Surrogate-model predictions

According to ML-estimated r2SCAN+rVV10, a Tb(0001)/Ca3BN3(110) stack (remark: this method failed a lab check: work of separation) has a work of separation of 1.71 J/m2.

According to ML-estimated r2SCAN+rVV10, a SnF3(110)/ZnCl2(010) stack has a work of separation of 0.33 J/m2.

At the ML-estimated r2SCAN+rVV10 level, Ta(110) on MgB-ended MgB2(10−14) (aluminium diboride structure) (remark: this method has passed no lab check, and failed one on pairs that react) shows a work of separation of 3.4 J/m2.

At the ML-estimated r2SCAN+rVV10 level, I4/mcm Cr5B3(101) on P-4m2 AlGaAs2(001) [zincblende (100)] (remark: this method failed a lab check: work of separation) shows a work of separation of 3.08 J/m2.

At the ML-estimated r2SCAN+rVV10 level, a Ru(10-11)/CaMoO4(001) stack (remark: this method failed a lab check: work of separation) shows a work of separation of 1.51 J/m2.

According to ML-estimated r2SCAN+rVV10, P21 HfZrO4(001) [ferroelectric hafnia (100)] on R-3m B(01-12) has a work of separation of 2.98 J/m2.

According to ML-estimated r2SCAN+rVV10, a V3S(110)/ZrMo2O8(001) stack (remark: this method failed a lab check: work of separation) has a work of separation of 2.3 J/m2.

According to ML-estimated r2SCAN+rVV10, a Pd4S(100)/InN(10-10) stack (remark: this method failed a lab check: work of separation) has a work of separation of 2.38 J/m2.